Approximate values from a learned model for materials that may not exist:

Within ML-DFT (r2SCAN), As4Ga3La in P-43m is found to have a piezoelectric coefficient d33 maximized over crystal orientation of 4.6 pC/N.
Within ML-DFT (r2SCAN), Br3O4PZn3 in R3 is found to have a piezoelectric coefficient d33 maximized over crystal orientation of 9.0 pC/N.
Within ML-DFT (r2SCAN), B6F2Mg3O11 in P2_1 is found to have a piezoelectric coefficient d33 maximized over crystal orientation of 1.9 pC/N.
Within ML-DFT (r2SCAN), BiCo3O6 in Pca21 is found to have a piezoelectric coefficient d33 maximized over crystal orientation of 3.5 pC/N.
Ge2Mg2PSb3 in C2 was studied in ML-DFT (r2SCAN), where its piezoelectric coefficient d33 maximized over crystal orientation equals 1.5 pC/N.
Within ML-DFT (r2SCAN), Br5Cr11I5Si11 in I222 is found to have a piezoelectric coefficient d33 maximized over crystal orientation of 3.2 pC/N.
AlCu2InS4 in I-4 was studied in ML-r2SCAN+rVV10 and r2SCAN, where its piezoelectric coefficient d33 maximized over crystal orientation equals 3.1 pC/N.
Ga3H3Mg6S8Se4 in Cm was studied in ML-DFT (r2SCAN), where its piezoelectric coefficient d33 maximized over crystal orientation equals 7.4 pC/N.